Approximate values from a learned model for materials that may not exist.

At the ML-r2SCAN level, the (021) facet of monoclinic YAl2InN4 (space group Cc) (from the bulk band edges) shows an IP of 4.4 eV.
According to ML-r2SCAN+rVV10 with HSE06 band edges, an Al(100) contact to BaMg2Bi2(0001) (remark: this method failed a lab check) has a Schottky barrier to the conduction band of 0.5 eV.
According to ML-r2SCAN+D3, amorphous Ge40Te40Si20 (remark: a learned potential made the glass) has a formation energy of 0.1 eV atom⁻¹.
At the ML-r2SCAN level, the (601) facet of monoclinic Sr3Cu4As4 (space group C2/m) shows an E_vac − E_F of 3.5 eV.
According to an ML model of the study of adsorption in HSE06 (starting from r2SCAN's structures), the (11-2) facet of monoclinic Sc2V3Ge4 (space group P21/c) has a CO adsorption energy (HSE06) of -2.3 eV.
At the ML-r2SCAN+rVV10 level, SnO monolayer on a Mo(110) electrode shows a W_ad (unrelaxed) of 1.7 J/m².
At the ML-r2SCAN+rVV10 level, monoclinic In2Ga5SbP6 (space group Pc) shows a modulus of rigidity of 46 GPa.
According to ML-r2SCAN+rVV10, amorphous Si66Sr23Y11 oxide (remark: a learned potential made the glass) has a material density of 3.2 g/cm3.
According to ML-HSE06, Ag on In's site in AlIn2GaAg4Se8 (space group Fmmm) (remark: further charges may be stable) has an acceptor level (-/0) above E_v of 0.0 eV.
According to ML-PBEsol+U, triclinic CaZnCoMoO6 (space group P-1) has a total (electronic + ionic) dielectric constant of 23.
At the ML-r2SCAN+rVV10 level, In(101) bonded to Ti-terminated TiB2(0001) (remark: this method failed a lab check) shows a work of separation of 3.3 J/m².
At the ML-r2SCAN+rVV10 level, monoclinic C16H14CdN2O6 (space group C2/c) shows a CBM effective mass of 8 m_0.
According to ML-r2SCAN+rVV10, dilute fluorine on a lattice site (FC) in hexagonal carbon (C) (space group P63/mmc) has a ΔH_sol (elemental solute reference) of 4.6 eV.
At the ML-HSE06 level, the (01-15) facet of rhombohedral MgGa2Te4 (space group R-3m) (from the bulk band edges) shows an IP of 5.3 eV.
At the ML model of the study of a defect (r2SCAN, against HSE06's band edges) level, a sodium atom occupying a calcium lattice site (NaCa) in orthorhombic calcium titanate (CaTiO3) (space group Pnma) (remark: further charges may be stable) shows a defect formation energy at mid-gap under the most favorable growth conditions of 0.4 eV.
At the ML-r2SCAN level, Sc15As3P2O35 (space group C2221) shows a formation enthalpy of -3.2 eV atom⁻¹.
According to ML-r2SCAN, amorphous Si60Li40 oxide (remark: a learned potential made the glass) has a zero-frequency dielectric constant of 5.6.
At the ML-r2SCAN+rVV10 with HSE06 band edges level, Co(0001) on YTaO4(−111) (M′-fergusonite structure) shows a Schottky barrier to the conduction band of 1.9 eV.
At the ML-HSE06 level, AgMg2InSe4 (space group Pmn21) shows an estimated bandgap of 2.3 eV.
At the ML-r2SCAN level, rhombohedral YZrZn17 (space group R3m) shows an estimated bandgap of 0.0 eV.
At the ML-r2SCAN with HSE06 band edges level, C on S's site in Ag2SnGeS4 (space group Pmn21) (in the growth that favours it most) (remark: further charges may be stable) shows a defect formation enthalpy with the Fermi energy at midgap of 3.5 eV.
At the ML-r2SCAN+rVV10 with HSE06 band edges level, In(101) bonded to CaMoO4(001) shows a Schottky barrier to the conduction band of 0.5 eV.
According to ML-r2SCAN+rVV10, h-BN monolayer on a NiSi2(110) electrode has a W_ad (unrelaxed) of 0.3 J/m².
At the ML-r2SCAN level, aluminum containing dissolved thallium at 550 kelvin shows a grain-boundary segregation free energy ΔG_seg of -0.8 eV.